## C5H6N4O3 (P21/c), (001) surface
ML-r2SCAN meta-GGA results
IP: 6.4 eV

## Ga₄CaSrBa₂Se₁₀ (P2₁/m, No. 11)
ML-r2SCAN meta-GGA results
modulus of elasticity in shear: 19 GPa